| compound | theory | remark | density ρ [g/cc] |
|---|---|---|---|
| amorphous Si74Zr15B11 oxynitride with 44% N | ML-r2SCAN+rVV10 | a learned potential made the glass | 3.05 |
| SiAlON glass (32.8 at.% Si, 5.8 at.% Al, 35.6 at.% O and 25.8 at.% N) | ML-r2SCAN+rVV10 | a learned potential made the glass | 2.74 |
| boron silicon zinc oxide glass (B$_{0.46}$Si$_{0.45}$Zn$_{0.09}$O$_{1.68}$) | ML-r2SCAN+rVV10 | a learned potential made the glass | 2.24 |
| Te-As-Si-Ge glass (33 at.% As, 14 at.% Si and 10 at.% Ge, balance Te) | ML-r2SCAN+rVV10 | a learned potential made the glass | 4.84 |